Estimates for ideal, clean interfaces

WSe2(0001)/Pb2ZrTiO6(100) [perovskite (110)] / ML-predicted r2SCAN+rVV10 / ideal work of separation: 0.35 J/m2
BaNbO3(100)/LiTa3O8(110) / ML-predicted r2SCAN+rVV10 (remark: this method failed a lab check: work of separation) / ideal work of separation: 1.21 J/m2
Pm-3m PdCu3(111) on R-3c Fe2O3(0001) / ML-predicted r2SCAN+rVV10 (remark: this method failed a lab check: work of separation) / ideal work of separation: 1.77 J/m2
Sn(100) on baddeleyite-type ZrO2(−111) / ML-predicted r2SCAN+rVV10 (remark: this method failed a lab check: a work of adhesion's change between two substrates) / ideal work of separation: 0.56 J/m2
YZn(100)/Pt2Si(100) / ML-predicted r2SCAN+rVV10 / ideal work of separation: 3.61 J/m2
AgCl(100)/LiF(100) / ML-predicted r2SCAN+rVV10 / ideal work of separation: 0.33 J/m2
Cmcm HfSi2(010) on C2/m GaTe(20-1) / ML-predicted r2SCAN+rVV10 (remark: this method failed a lab check: work of separation) / ideal work of separation: 0.87 J/m2
LaCd(111)/Ru(10-11) / ML-predicted r2SCAN+rVV10 / ideal work of separation: 3.39 J/m2